ML-r²SCAN gives RuZn3/H-terminated diamond(111) an energy per unit interface area of 0.03 J m⁻².
ML-r²SCAN predicts that TiSi/CdS(10-10) has an energy per unit interface area of 0.22 J m⁻².